Hf$_{13}$Zr$_{2}$Ta$_{21}$C$_{29}$ (R3, #146) by ML-PBEsol -> shear modulus 178 GPa